Estimates, from a fitted model

Columns: ML-estimated band-gap energy [electron volts]; ML-estimated formation enthalpy [eV/atom]; ML-estimated heat conductivity [W m⁻¹ K⁻¹]; ML-estimated atomic volume [Å³]
HgS0.9O0.1: 1.7 -0.27 0.61 23.5
Cu6PSe5Br (space group F-43m): 1.7 -0.27 0.8 19.71
B4SbF9: 5.3 -2.56 1.9 15.43
Eu0.2Ca0.8SiSb2 (space group I-42d): 0.74 -0.52 1.8 28.0
Cs0.5Rb0.5AgSe4: 1.7 -0.44 0.42 29.9
Nb2V2PbO11: 2.0 -2.46 1.8 14.39
Cr0.92Pb0.08FeBi2O6: 2.1 -1.63 2.0 12.53
RbSb3(GeO6)2: 3.6 -1.78 4.9 14.25